Tl2ZrO3 (Pnma) / ML-r²SCAN / constant-volume specific heat capacity at 298 K 0.235 J/(g K)
Pr3ReSbOsO13 (P-6c2, hexagonal) / ML-r²SCAN / constant-volume specific heat capacity at 298 K 0.320 J/(g K)
KRbNaScF6 (Pnma, orthorhombic) / ML-r²SCAN / constant-volume specific heat capacity at 298 K 0.719 J/(g K)
tetragonal Ruddlesden–Popper Ca3Mn2O7 / ML-r2SCAN+U / constant-volume specific heat capacity at 298 K 0.672 J/(g K)
Mg2Ru3O8 (P63mc, hexagonal) / ML-r2SCAN+U / constant-volume specific heat capacity at 298 K 0.494 J/(g K)
ordered Cs1.5Li0.5PoOF4 (P21, monoclinic) / ML-r²SCAN / constant-volume specific heat capacity at 298 K 0.355 J/(g K)
CsCeCuBi4S9 (Cmcm, orthorhombic) / ML-r2SCAN+rVV10 / constant-volume specific heat capacity at 298 K 0.257 J/(g K)
Ni5Y8Zn4O21 (I4/m) / ML-r²SCAN / constant-volume specific heat capacity at 298 K 0.477 J/(g K)
Tl2AcPu3O12 (C2/m, monoclinic) / ML-r2SCAN+U / constant-volume specific heat capacity at 298 K 0.243 J/(g K)
Sr2NbO4F (P4/mbm, tetragonal) / ML-r2SCAN+rVV10 / constant-volume specific heat capacity at 298 K 0.462 J/(g K)
Sr3SSe2 (P-3m1, trigonal) / ML-r2SCAN+rVV10 / constant-volume specific heat capacity at 298 K 0.319 J/(g K)
Ba2Ga4SiC3O16 (P21/c, monoclinic) / ML-r²SCAN / constant-volume specific heat capacity at 298 K 0.488 J/(g K)
Ta2Ru3Ga2 (R3m) / ML-r²SCAN / constant-volume specific heat capacity at 298 K 0.204 J/(g K)
SbBa2 (Cmce) / ML-r²SCAN / constant-volume specific heat capacity at 298 K 0.187 J/(g K)
Y3Ag3WS8 (R-3, rhombohedral) / ML-r2SCAN+rVV10 / constant-volume specific heat capacity at 298 K 0.335 J/(g K)
CaGd2O4 (Pnma, orthorhombic) / ML-r²SCAN / constant-volume specific heat capacity at 298 K 0.348 J/(g K)
LaBiGa2O6 (Cmc21) / ML-r2SCAN+U / constant-volume specific heat capacity at 298 K 0.345 J/(g K)
Bi2(CN2)Cl2 (C2/m, monoclinic) / ML-r²SCAN / constant-volume specific heat capacity at 298 K 0.272 J/(g K)
TcBi8B7Mo7O47 (P42nm) / ML-r²SCAN / constant-volume specific heat capacity at 298 K 0.372 J/(g K)
Sc3Ag9Ge4As2O22 (R3) / ML-r²SCAN / constant-volume specific heat capacity at 298 K 0.409 J/(g K)
CaNiGe2O6 (C2/c) / ML-r2SCAN+U / constant-volume specific heat capacity at 298 K 0.544 J/(g K)
TlFeV2O7 (C2, monoclinic) / ML-r2SCAN+U / constant-volume specific heat capacity at 298 K 0.443 J/(g K)
SbBrO2Cl6 (P2/c, monoclinic) / ML-r2SCAN+rVV10 / constant-volume specific heat capacity at 298 K 0.502 J/(g K)
DyK2Br5 (Pnma) / ML-r2SCAN+rVV10 / constant-volume specific heat capacity at 298 K 0.303 J/(g K)
NaSrBO3 (P21/c) / ML-r²SCAN / constant-volume specific heat capacity at 298 K 0.630 J/(g K)
RbTbP4O12 (C2/c, monoclinic) / ML-r²SCAN / constant-volume specific heat capacity at 298 K 0.516 J/(g K)
TbPrIn4I10 (P21/c, monoclinic) / ML-r2SCAN+rVV10 / constant-volume specific heat capacity at 298 K 0.193 J/(g K)
Na7TaO6 (R3, rhombohedral) / ML-r²SCAN / constant-volume specific heat capacity at 298 K 0.669 J/(g K)
Ba2SrSb2 (P-1, triclinic) / ML-r2SCAN+rVV10 / constant-volume specific heat capacity at 298 K 0.202 J/(g K)
URh2O6 (P-31m) / ML-r2SCAN+U / constant-volume specific heat capacity at 298 K 0.314 J/(g K)
Sn2GeAu3Se3 (Cmmm) / ML-r²SCAN / constant-volume specific heat capacity at 298 K 0.191 J/(g K)
Fr3Rb6As7Ru (P3m1, trigonal) / ML-r²SCAN / constant-volume specific heat capacity at 298 K 0.234 J/(g K)